{"formula": "Pd2As/Ge(001)", "xc": "ML-r2SCAN with HSE06 band edges", "remark": "this method failed a lab check", "n-type barrier height [eV]": 0.6}
{"formula": "WNi4 on β-Ga2O3(100)", "xc": "ML-r2SCAN with HSE06 band edges", "remark": "this method failed a lab check", "n-type barrier height [eV]": 0.5}
{"formula": "ZrCr2/AlN(10-10)", "xc": "ML-r2SCAN with HSE06 band edges", "remark": "this method failed a lab check", "n-type barrier height [eV]": 2.5}
{"formula": "Pt2Sn3/AlAs(110)", "xc": "ML-r2SCAN with HSE06 band edges", "remark": "this method failed a lab check", "n-type barrier height [eV]": 1.0}